Estimated by a model fitted to DFT

Q: What does ML-predicted r2SCAN give for interstitial palladium (Pd_i) diffusion in wurtzite aluminium nitride (q = +2)?
A: The migration barrier is 1.61 eV.

Q: What does ML-predicted HSE06 give for a manganese–molybdenum defect pair (Mn_i–Mo_In) in bixbyite diindium trioxide (space group No. 206) (remark: shallow levels aren't counted)?
A: The (4+/3+) charge transition level above the VBM is 1.15 eV.

Q: What does ML-predicted HSE06 give for a tungsten–iodine defect pair (W_Hf–I_O) in baddeleyite-type hafnium(IV) oxide?
A: The binding energy of the complex (energy released on pairing) for I_O^{3+} + W_Hf^{2+} ⇌ (I_O-W_Hf)^{5+} is -0.97 eV.

Task: estimate the ML-estimated HSE06 result for a carbon–palladium defect pair (C_i–Pd_Si) in diamond cubic elemental silicon (space group No. 227).
Answer: binding energy of the complex (energy released on pairing) for Fermi energy at the valence band edge 1.04 eV

Q: What does ML-HSE06 give for a germanium–aluminum defect pair (Ge_Si–Al_C) in 4H-carborundum?
A: The binding energy of the complex (energy released on pairing) for neutral pair from neutral constituents is 0.14 eV.

Task: estimate the surrogate HSE06 result for an yttrium–copper defect pair (Y_Zr–Cu_Zr) in zircon-type ZrSiO4 (remark: shallow levels aren't counted).
Answer: (3−/4−) charge transition level above the VBM 3.82 eV

Task: estimate the surrogate HSE06 result for a defect pair of a vanadium interstitial defect and a tellurium dopant on an oxygen site in monoclinic gallium sesquioxide (remark: shallow levels aren't counted).
Answer: (+/0) charge transition level above the VBM 3.92 eV

Task: estimate the estimated HSE06 result for a carbon–phosphorus defect pair (C_i–P_Si) in zincblende SiGe (space group No. 216) (ordered alloy) (remark: shallow levels aren't counted).
Answer: (0/−) charge transition level above the VBM 0.63 eV